Neural-network predictions for known or invented materials

single-layer BiOCl on a CoSi₂(111) electrode was studied in ML-r²SCAN+rVV10 with HSE06 band edges (remark: this method failed a lab check), where its electron barrier equals 0.2 eV.
Within ML-r²SCAN+rVV10 with HSE06 band edges, monolayer WSSe (S side down) on TaC(100) (remark: this method failed a lab check) is found to have an electron barrier of 0.2 eV.
single-layer MoSSe (Se side down) on a Rh(100) electrode was studied in ML-r²SCAN+rVV10 with HSE06 band edges (remark: this method failed a lab check), where its electron barrier equals 1.0 eV.
single-layer SnO on a Ca₂N electrode was studied in ML-r²SCAN+rVV10 with HSE06 band edges (remark: this method failed a lab check), where its electron barrier equals 1.6 eV.
Within ML-r²SCAN+rVV10 with HSE06 band edges, single-layer ZrS₃ on an Al(100) electrode (remark: this method failed a lab check) is found to have an electron barrier of 0.1 eV.
Within ML-r²SCAN+rVV10 with HSE06 band edges, monolayer PtSe2 on In(001) (remark: this method failed a lab check) is found to have an electron barrier of 0.7 eV.
single-layer phosphorene on a TaN(110) electrode was studied in ML-r²SCAN+rVV10 with HSE06 band edges (remark: this method failed a lab check), where its electron barrier equals 0.6 eV.
single-layer WSSe (S side down) on a ZrC(100) electrode was studied in ML-r²SCAN+rVV10 with HSE06 band edges (remark: this method failed a lab check), where its electron barrier equals 0.2 eV.
Within ML-r²SCAN+rVV10 with HSE06 band edges, single-layer PtS₂ on an Ag(111) electrode (remark: this method failed a lab check) is found to have an electron barrier of 0.8 eV.
single-layer MoSi₂N₄ on a PdBi₂ electrode was studied in ML-r²SCAN+rVV10 with HSE06 band edges (remark: this method failed a lab check), where its electron barrier equals 0.2 eV.
Within ML-r²SCAN+rVV10 with HSE06 band edges, single-layer phosphorene on a Sn(101) electrode (remark: this method failed a lab check) is found to have an electron barrier of 0.5 eV.
Within ML-r²SCAN+rVV10 with HSE06 band edges, monolayer SnSe on Ir(110) (remark: this method failed a lab check) is found to have an electron barrier of 0.6 eV.
Within ML-r²SCAN+rVV10 with HSE06 band edges, single-layer ZrS₃ on a VSe₂ electrode (remark: this method failed a lab check) is found to have an electron barrier of 0.5 eV.
Within ML-r²SCAN+rVV10 with HSE06 band edges, single-layer SnSe₂ on a Ti(112̄0) electrode (remark: this method failed a lab check) is found to have an electron barrier of 0.2 eV.
Within ML-r²SCAN+rVV10 with HSE06 band edges, single-layer PtSe₂ on an Ag(111) electrode (remark: this method failed a lab check) is found to have an electron barrier of 0.7 eV.
Within ML-r²SCAN+rVV10 with HSE06 band edges, single-layer Sb₂Te₃ on a 1T-TaSe₂ electrode (remark: this method failed a lab check) is found to have an electron barrier of 0.4 eV.
Within ML-r²SCAN+rVV10 with HSE06 band edges, single-layer PbI₂ on a Mo(110) electrode (remark: this method failed a lab check) is found to have an electron barrier of 1.0 eV.
Within ML-r²SCAN+rVV10 with HSE06 band edges, single-layer ZrNCl on an AuIn₂(111) electrode (remark: this method failed a lab check) is found to have an electron barrier of 0.2 eV.
monolayer α-In2Se3 (octahedral In down) on As(01-12) was studied in ML-r²SCAN+rVV10 with HSE06 band edges (remark: this method failed a lab check), where its electron barrier equals -0.3 eV.
Within ML-r²SCAN+rVV10 with HSE06 band edges, single-layer BiOBr on a 1T-TaSe₂ electrode (remark: this method failed a lab check) is found to have an electron barrier of 0.2 eV.
Within ML-r²SCAN+rVV10 with HSE06 band edges, single-layer BiOBr on an Al(110) electrode (remark: this method failed a lab check) is found to have an electron barrier of -0.5 eV.
single-layer SnSe₂ on a W(110) electrode was studied in ML-r²SCAN+rVV10 with HSE06 band edges (remark: this method failed a lab check), where its electron barrier equals 0.5 eV.
Within ML-r²SCAN+rVV10 with HSE06 band edges, single-layer SnS₂ on a TaSe₂ electrode (remark: this method failed a lab check) is found to have an electron barrier of 0.7 eV.